Machine-learning estimates, not calculations

* BN(0001) (P6<sub>3</sub>/mmc)/InS(010) (Pnnm) stack: estimated r2SCAN+rVV10 work of separation per unit area 0.2 J m-2
* Cu<sub>15</sub>Si<sub>4</sub>(110) (I-43d)/NiAl(110) (Pm-3m) stack: estimated r2SCAN+rVV10 work of separation per unit area 3.1 J m-2
* Pt<sub>3</sub>Ge<sub>2</sub>(100) (Pnma)/TbZn(110) (Pm-3m) stack: estimated r2SCAN+rVV10 work of separation per unit area 3.4 J m-2
* YSe(100) (Fm-3m)/Nd<sub>2</sub>O<sub>2</sub>Se(0001) (P-3m1) stack: estimated r2SCAN+rVV10 (remark: this method failed a lab check: work of separation) work of separation per unit area 0.9 J m-2